Approximate values from a learned model for materials that may not exist (not first-principles results)

## La2YInO (P4/mmm, No. 123)
ML-DFT (r2SCAN) results
interband contribution to ε_2 at 1 eV: 29

## Sm2TaS5 (C2/c, No. 15)
ML-r2SCAN+U results
lattice vibrational free energy at 200 K: 14 meV/atom

## RbTlAg2F6 (I4/mcm, No. 140)
ML-DFT (r2SCAN) results
zero-point vibrational energy: 31 meV/atom

## Ba2MgTe3 (P-3m1, No. 164)
ML-r2SCAN and r2SCAN+rVV10 results
n_max − n_min: 0.03

## Nb3Sb(NpO4)6 (I222, No. 23)
ML-DFT (r2SCAN) results
maximum energy harvesting figure of merit: 1.7 GPa

## Ni11CuTb2Te2Se2 (P4mm, No. 99)
ML-DFT (r2SCAN) results
volume: 15 Å3/atom

## VPdBi6 (P4/mmm, No. 123)
ML-DFT (r2SCAN) results
bulk resistivity × electron mean free path: 27 ×10⁻¹⁶ Ω m²

## MnPtRh6 (P4/mmm, No. 123)
ML-DFT (r2SCAN) results
largest spin magnetic moment in an atom-centered sphere: 3.8 Bohr magnetons

## AuSn2S (R-3m, No. 166)
ML-DFT (r2SCAN) results
cohesive energy of the solid: 3.4 eV/atom

## Nd4SbS3 (Pm-3m, No. 221)
ML-r2SCAN+rVV10 results
C12: 26 GPa

## Ba3Zn7IrAu2 (P-42m, No. 111)
ML-DFT (r2SCAN) results
interband contribution to ε_2 at 2 eV: 14

## Cs2SiF6 (Fm-3m, No. 225)
ML-DFT (r2SCAN) results
Debye temperature (Θ_D): 169 K

## Sr4HfF10 (C2/m, No. 12)
ML-r2SCAN+U shifted to the HSE06 gap results
lowest photon energy with direct absorption coefficient α_dir ≥ 10 μm⁻¹: 4.4 eV

## Sn2HgS2F2 (C2/m)
ML-r2SCAN+rVV10 and r2SCAN results
stabilisation energy of the hole polaron: 85 meV

## Er2Co2AsC3 (R-3)
ML-DFT (r2SCAN) results
interband contribution to ε_2 at 1 eV: 20

## Rb2Li2TeSe (P4mm, No. 99)
ML-r2SCAN+rVV10 results
cohesion energy calculated with SO coupling: 2.9 eV/atom

## Cs7SrBi2B15Se30 (R32, No. 155)
ML-r2SCAN shifted to the HSE06 gap with spin–orbit coupling results
refractive-index anisotropy at 589 nm: 0.11

## Ba2CaTeO6 (Fm-3m, No. 225)
ML-r2SCAN shifted to the HSE06 gap results
refractive index at 589 nm: 1.9

## V4RhAu6Ge6 (Im-3m)
ML-DFT (PBEsol) results
Fermi-level density of states: 0.6 per eV per atom

## Sr2Ca11Zn10Cu3Au6 (Amm2, No. 38)
ML-DFT (r2SCAN) results
ρ: 6.0 g/cm3

## Bi8TeSe3O20 (C2, No. 5)
ML-r2SCAN+rVV10 results
predicted smallest direct band-gap energy E_g,dir: 2.6 eV

## a-Si–B–N (53 at.% Si, 3 at.% B and 44 at.% N, density 2.608 g/cm³)
ML-r2SCAN with HSE06's shift results
remark: a learned potential made the glass; this method failed a lab check
refractive index at 633 nm: 2.7

## BaCu2AlSe4 (I222, No. 23)
ML-r2SCAN+rVV10 results
spin polarization of the density of states at the Fermi level: -14 %

## Tl2Sc2NpS6 (C2/m, No. 12)
ML-r2SCAN+rVV10 shifted to the HSE06 gap results
long-wavelength refractive index: 2.5